ML-r2SCAN+rVV10 predicts that SrBeP₄H₈O₈ (space group P-1, #2) has a heat of formation of -1.56 eV per atom.